# Estimates from a network trained on simulations

We ran ML-r2SCAN+rVV10 on triclinic B4H4CuITe2Se [P-1] and found that its Young's modulus is 24.8 GPa.